Approximate values: calculated results with some random noise added.

The approximate PBE0 data give the transition level ε(-/2-) measured from the VBM for F on O's site next to Si on Hf's site in HfZrO4 (Pc, an ordered alloy) (remark: some electrons of F_O–Si_Hf(-2) may be the host's own) as 5.5 eV.
The approximate r²SCAN+rVV10 with HSE06 band edges number for the hole barrier from MgAl₂O₄ into BaTiO₃ of the MgAl₂O₄(110)/tetragonal BaTiO₃(110) heterojunction is -0.47 eV.
The entry for Li on InAs(110) (remark: this method failed a lab check: a barrier's change between two contacts on one III–V crystal; this method failed a lab check: a barrier's change between two nitrides or other such compounds on Si or Ge) records the approximate r²SCAN with HSE06 band edges hole barrier height as 1.15 eV.
For the transition level ε(0/-) measured from the VBM for the Si(C)–Ti(Si) pair in 4H-SiC, the approximate HSE06 value is 3.07 eV.
Note that the approximate r²SCAN+rVV10 with HSE06 band edges electron barrier from Ba₂OTe into Lu₂O₃ for Ia-3 Lu2O3(100) on P4/nmm Ba2OTe(001) is about 2.0 eV.
For migration of the C interstitial in bcc Mo, approximate r2SCAN gives the ΔEm for 3D migration as 0.89 eV.
Next is the Be(Ga)–Si(Sb) pair in GaSb-I, where approximate HSE06 puts the complex binding energy (positive = bound) for neutral defects at -0.3 eV.
Note on As on Ge's site next to a vacancy of O in rutile GeO2 (P42/mnm): transition level ε(3+/+) measured from the VBM with approximate PBE0 is 1.49 eV.
For migration of the P interstitial in ordered crystalline ZnGaInO₄ (charge state +5) (remark: In r2SCAN a form with the displaced host atom further from the guest, or the host further rearranged, lies up to 0.3 eV below the lowest compact form), the approximate r2SCAN Em in the (0 0 1) plane (upper bound) is 2.63 eV.
Turning to H migration by the interstitial mechanism in Si3N4 (P63/m, β-phase, charge -1), the approximate r2SCAN migration barrier Em in the [0 0 1] direction amounts to about 0.79 eV.
